Estimated by a model fitted to DFT

4H-SiC (space group P63mc), nearest-neighbor pair of Sb at a C site and an As atom occupying a Si site by ML-HSE06 (remark: shallow levels aren't counted) → (+2/0) level measured from the valence band maximum 2.76 eV
monoclinic HfO2, complex of a Cr interstitial and a Li interstitial by surrogate HSE06 (remark: shallow levels aren't counted) → thermodynamic charge transition level (+4/+3) from the valence band 1.93 eV
HfZrO4 (space group Pc), first-neighbour pair formed by interstitial Fe and a single Te atom replacing O, an ordered alloy by estimated HSE06 (remark: shallow levels aren't counted) → (+4/+3) level measured from the valence band maximum 1.59 eV
wurtzite GaN (space group P63mc), complex of an extra, interstitial Be atom and a N_i interstitial by ML-estimated HSE06 (remark: shallow levels aren't counted) → +3/+2 charge-state transition energy above the VBM 0.14 eV